Surrogate-model predictions (not simulated directly).

With ML-r²SCAN with hybrid band edges, we obtain for the indium phosphide–amorphous Ti2Y2O7 interface (remark: a learned potential made the glass; this method failed a lab check) an electron injection barrier of 1.88 eV.

Calculations on S substituting for Cl in La2NHCl2 (space group Ibam) with an ML model of the study of a defect (r²SCAN, against HSE06's band edges) (remark: further charges may be stable) yield a ΔHf of the defect at EF = E_VBM + Eg/2 in its most favorable growth limit of 1.09 eV.